ML estimates for real and hypothetical materials (not calculations).

Q: What does ML-r2SCAN give for PaFeC2 (P4/nmm, tetragonal)?
A: The RMS Fermi velocity is 2.39 ×10⁵ m/s.

Task: estimate the ML-r2SCAN result for MgPdAgCu (F-43m, cubic).
Answer: RMS Fermi velocity 11.0 ×10⁵ m/s

Task: estimate the ML-r2SCAN result for La3NiGa3 (Imm2, orthorhombic).
Answer: RMS Fermi velocity 2.42 ×10⁵ m/s

Q: What does ML-r2SCAN give for Zr3FeRh8 (R3m, rhombohedral)?
A: The RMS Fermi velocity is 3.40 ×10⁵ m/s.

Q: What does ML-r2SCAN give for CoIrSb2 (Pmma, orthorhombic)?
A: The RMS Fermi velocity is 4.24 ×10⁵ m/s.

Task: estimate the ML-r2SCAN result for Ga2PtGe2 (C2/m, monoclinic).
Answer: RMS Fermi velocity 8.1 ×10⁵ m/s

Q: What does ML-r2SCAN give for La6RhAg2 (P21/c, monoclinic)?
A: The RMS Fermi velocity is 1.94 ×10⁵ m/s.

Q: What does ML-r2SCAN give for NiCaLa2Ir (P4/mmm)?
A: The RMS Fermi velocity is 4.30 ×10⁵ m/s.

Task: estimate the ML-r2SCAN result for Y3PSe2 (P-3m1, trigonal).
Answer: RMS Fermi velocity 7.72 ×10⁵ m/s

Q: What does ML-r2SCAN give for Mg6Ir3Zn (C2/m, monoclinic)?
A: The RMS Fermi velocity is 4.42 ×10⁵ m/s.

Q: What does ML-r2SCAN give for MgCe5As8 (I-4m2, tetragonal)?
A: The RMS Fermi velocity is 1.33 ×10⁵ m/s.

Q: What does ML-r2SCAN give for Y2AgAl5 (Cmcm, orthorhombic)?
A: The RMS Fermi velocity is 4.60 ×10⁵ m/s.